Output of a DFT surrogate:

* TmTiS2 [Fd-3m]: ML-r2SCAN total DOS at the Fermi energy 0.453 per eV per atom